Surrogate-model predictions

Q: What does surrogate HSE06 give for the nearest-neighbour pair of the Ba_Hf substitutional defect and a single Re atom replacing Hf in hafnon, HfSiO4 (remark: shallow levels aren't counted)?
A: The transition level above valence band (-3/-4) is 6.8 eV.

Q: What does ML-HSE06 give for Na on the Hf site next to P replacing a Hf atom in m-HfO2 (remark: shallow levels aren't counted)?
A: The transition level above valence band (0/-2) is 1.58 eV.

Task: estimate the estimated HSE06 result for the C_Ga-Fe_Ga complex in zinc-blende GaAs.
Answer: fixed-charge binding energy for C_Ga(+1) + Fe_Ga(-1) → C_Ga–Fe_Ga(0) 0.44 eV

Task: estimate the ML-predicted HSE06 result for a nearest-neighbor pair of substitutional P on the Si sublattice and substitutional Ge on the Si sublattice in 3C-SiC.
Answer: binding energy (positive if they attract) (Ge_Si(0) + P_Si(+1) → Ge_Si–P_Si(+1)) -0.01 eV

Task: estimate the ML-estimated HSE06 result for Ti occupying one In site directly beside the Ag_In substitutional defect in bixbyite In2O3.
Answer: energy released by the reaction Ag_In(+1) + Ti_In(+1) → Ag_In–Ti_In(+2) -0.04 eV

Task: estimate the surrogate HSE06 result for a complex of Ti substituting for Si and a Cr interstitial in β-Si3N4.
Answer: complex binding energy for total charge +2 0.52 eV

Task: estimate the ML-estimated HSE06 result for Cu at an interstitial site immediately neighbouring Cu at an interstitial site in silicon (remark: shallow levels aren't counted).
Answer: thermodynamic +2/+1 level above the valence band 0.55 eV

Task: estimate the surrogate HSE06 result for a F vacancy beside N substituting for F in fluorite CaF2 (remark: shallow levels aren't counted).
Answer: position of the +4/+3 level above the VBM 1.42 eV

Q: What does estimated HSE06 give for the first-neighbour pair formed by C at an interstitial site and substitutional Zn on the In site in ZB InP?
A: The fixed-charge binding energy (q = -1) is 0.45 eV.

Q: What does ML-r2SCAN give for O migration by the vacancy mechanism in GaN [P63mc] (wurtzite, on N's site, paired with a vacancy of N, charge 0)?
A: The kinetic barrier to long-range diffusion is 4.2 eV.

Task: estimate the ML-HSE06 result for Cu on B's site next to interstitial Li in cubic BN (remark: shallow levels aren't counted).
Answer: 0/-1 charge-state transition energy above the VBM 2.14 eV

Q: What does surrogate HSE06 give for a nearest-neighbor pair of substitutional Nb on the Y sublattice and substitutional Fe on the Y sublattice in bixbyite Y2O3?
A: The binding energy (positive if they attract) (Fe_Y(-2) + Nb_Y(0) → Fe_Y–Nb_Y(-2)) is 0.43 eV.

Task: estimate the estimated HSE06 result for interstitial H paired with a Na interstitial in α-Al2O3.
Answer: binding energy with pair and constituents neutral 4.06 eV

Task: estimate the ML-estimated r2SCAN result for B atom at an interstitial site [+3] in GaP (zinc-blende).
Answer: migration energy 1.12 eV

Task: estimate the ML-estimated HSE06 result for Ga in place of one O atom next to Se in place of one O atom in hexagonal La2O3.
Answer: fixed-charge binding energy for Ga_O(-3) + Se_O(0) → Ga_O–Se_O(-3) 0.65 eV

Q: What does ML-HSE06 give for the nearest-neighbour pair of a vacant Ge site and an interstitial Fe atom in SiGe, ordered as zinc blende (the real alloy is random)?
A: The neutral-state association energy is 1.81 eV.

Task: estimate the ML-predicted HSE06 result for Ca on Cu's site next to N on O's site in cuprite (Cu2O).
Answer: pair binding energy for a Fermi level at the conduction band's bottom 0.32 eV

Task: estimate the ML-HSE06 result for F replacing an O atom beside an Ag_Ga substitution in crystalline InGaZnO4, with Ga and Zn ordered in rows.
Answer: binding energy (positive if they attract) (between neutral defects) 3.05 eV

Task: estimate the surrogate HSE06 result for Sn on Ga's site next to Ta on Ga's site in beta-Ga2O3 [C2/m].
Answer: charge-conserving binding energy for Sn_Ga(+1) + Ta_Ga(+1) → Sn_Ga–Ta_Ga(+2) -0.35 eV

Q: What does surrogate HSE06 give for Ba interstitial, q = +2 in Y3Al5O12 [Ia-3d] (garnet)?
A: The activation energy for migration is 1.25 eV.

Q: What does surrogate HSE06 give for substitutional P on the Ga site next to Be on the Ga sublattice in In0.5Ga0.5As, with In and Ga in alternate (001) planes (the real alloy is mostly random)?
A: The binding energy (positive if they attract) (Fermi level at the valence band's top) is 0.5 eV.

Task: estimate the ML-HSE06 result for As on O's site next to In on Be's site in wurtzite BeO (remark: shallow levels aren't counted).
Answer: +1/0 level relative to the VBM 2.77 eV

Q: What does estimated HSE06 give for the La_Zn-Ti_Zn complex in wurtzite ZnO [P63mc] (remark: shallow levels aren't counted)?
A: The transition level above valence band (+3/+2) is 1.9 eV.

Task: estimate the ML-predicted HSE06 result for the nearest-neighbour configuration of substitutional Cu on the Zr site and Mg on the Zr sublattice in baddeleyite (ZrO2).
Answer: binding energy (attraction positive) for Cu_Zr(-1) + Mg_Zr(0) → Cu_Zr–Mg_Zr(-1) 1.15 eV